Output of a DFT surrogate for possibly hypothetical materials:

When La₃Mg [I-42d] is calculated with ML-r2SCAN meta-GGA, the ω_p is 2.10 eV. We ran ML-r2SCAN meta-GGA on HfTiRh [P4/nmm] and found that its ω_p is 3.71 eV. We ran ML-r2SCAN meta-GGA on Ga₃Rh₅Ru₂SbY₆ [Immm] and found that its ω_p is 2.72 eV. We ran ML-r2SCAN+rVV10 on BiTbZn₂Zr₆ [P3m1] and found that its ω_p is 2.21 eV. We ran ML-r2SCAN meta-GGA on Si4Ni2IrRu9Pb2 [P4/nmm] and found that its ω_p is 3.17 eV. When MgRh₃YZn [R3m] is calculated with ML-r2SCAN meta-GGA, the ω_p is 3.94 eV. We ran ML-r2SCAN meta-GGA on CuFePt₆ [P4/mmm] and found that its ω_p is 5.59 eV. We ran ML-r2SCAN meta-GGA on CoIrAg [R3m] and found that its ω_p is 5.64 eV. We ran ML-r2SCAN meta-GGA on MgPd₂Sn [Cmcm] and found that its ω_p is 6.13 eV. When Mo₃Si₅Zn [Cmmm] is calculated with ML-r2SCAN meta-GGA, the ω_p is 2.41 eV. We ran ML-r2SCAN meta-GGA on La3GdZn3Ga12Pt3 [Immm] and found that its ω_p is 3.20 eV. We ran ML-r2SCAN meta-GGA on AgHf₄Zn [P4/mmm] and found that its ω_p is 3.44 eV. When LuAuAl [Pnma] is calculated with ML-r2SCAN meta-GGA, the ω_p is 4.00 eV. We ran ML-r2SCAN meta-GGA on Co₂Ni₅Ti₂ [C2/m] and found that its ω_p is 2.82 eV. We ran ML-r2SCAN meta-GGA on AgAuY [Cmcm] and found that its ω_p is 4.55 eV. When GaMn₈Ti₃ [P-3m1] is calculated with ML-r2SCAN meta-GGA, the ω_p is 1.65 eV. We ran ML-r2SCAN meta-GGA on Pt₅Si₃Sr [P-4] and found that its ω_p is 2.94 eV. We ran ML-r2SCAN meta-GGA on SrCu2ZnAl [I-4m2] and found that its ω_p is 5.91 eV. When Po₃SbY₄ [Cmmm] is calculated with ML-r2SCAN meta-GGA, the ω_p is 3.93 eV. When AlPdPt₆ [P4/mmm] is calculated with ML-r2SCAN meta-GGA, the ω_p is 5.45 eV. When YAlGa5 [P4/mmm] is calculated with ML-r2SCAN meta-GGA, the ω_p is 6.78 eV. We ran ML-r2SCAN meta-GGA on Y5Pd5Sn2 [C2/m] and found that its ω_p is 2.78 eV. We ran ML-r2SCAN meta-GGA on BaGe₆Si₂ [P4/mmm] and found that its ω_p is 4.53 eV. We ran ML-r2SCAN meta-GGA on AlIr₄Rh₆Sn [Cmmm] and found that its ω_p is 4.43 eV.